Estimates, from a fitted model

For each compound: ML-estimated enthalpy of formation [eV/atom]; ML-estimated thermal conductivity [W/(cm K)]; ML-estimated highest zone-centre phonon frequency [cm⁻¹]
AsPt (P63/mmc): -0.43 0.211 217
O9ScV3: -2.7 0.0344 1024
CrRb2S4 (C2/m): -1.0 0.0113 531
SSe6Ti2 (C2/m): -0.9 0.0178 408
Rb6GeTe3Br22: -1.1 0.00355 227
EuI3: -1.5 0.0095 144
CPr2S5: -1.5 0.0128 1000
AgCo (P4/mmm): 0.25 0.485 233
H2Li13N7Sr3: -0.58 0.0281 1363
Mn9Si: -0.15 0.072 400
Ge3S5: -0.41 0.0355 432
Au2Ni: 0.03 1.03 200
BrHoS: -2.3 0.0240 296
Y2Ni3.5Co3.5: -0.30 0.197 284
MoNb2: -0.09 0.76 262
Bi25.4Nd1.5ReS11.6: -0.29 0.0054 235
GaH4NO8Se2: -1.0 0.0135 2148
As2BaF12: -2.7 0.0130 765
Ba3Cu2S7Si: -1.5 0.0083 550
HfAl2.55Zn0.45: -0.43 0.369 335
Cu17Sn4: -0.03 0.72 227
CoIn: -0.03 0.254 225
InMn3: -0.04 0.060 231
BrO: -0.07 0.0215 718
Ge4PtTb: -0.60 0.115 250
RbTm2IO6: -2.5 0.0114 774
PdTl: -0.29 0.417 143
AsCo2Mn: -0.25 0.270 261
NbAl1.82Cu0.18: -0.42 0.149 421
O16Rb3Re5: -1.8 0.094 838
AlClS: -1.6 0.0309 541
MgBi1.9Ru0.1O4 (Fd-3m): -1.7 0.0205 661